At the ML-r2SCAN level, IrMo on an a-Al2O3 substrate, with 7 interfacial O atoms per nm² (remark: a learned potential made the glass; this method failed a lab check) shows a Φm,eff of 5.7 eV.
At the ML-r2SCAN level, Zr3Ca on amorphous ZrO2 (remark: a learned potential made the glass; this method failed a lab check) shows a Φm,eff of 3.6 eV.
At the ML-r2SCAN level, Si3Ca on an a-HfO2 substrate (remark: a learned potential made the glass; this method failed a lab check) shows a Φm,eff of 3.3 eV.
According to ML-r2SCAN, crystalline TaZrC2 on an a-ZrO2 substrate, with 2 interfacial O atoms per nm² (remark: a learned potential made the glass; this method failed a lab check) has a Φm,eff of 4.7 eV.
According to ML-r2SCAN, Pb3Al on an a-Al2O3 substrate (remark: a learned potential made the glass; this method failed a lab check) has a Φm,eff of 4.0 eV.
At the ML-r2SCAN level, crystalline Mo3WN4 on an a-HfO2 substrate, with 4.5 interfacial O atoms per nm² (remark: a learned potential made the glass; this method failed a lab check) shows a Φm,eff of 5.0 eV.
At the ML-r2SCAN level, Al3Co on an a-ZrO2 substrate (remark: a learned potential made the glass; this method failed a lab check) shows a Φm,eff of 3.6 eV.
According to ML-r2SCAN, Sr3Cu on an a-ZrO2 substrate (remark: a learned potential made the glass; this method failed a lab check) has a Φm,eff of 3.5 eV.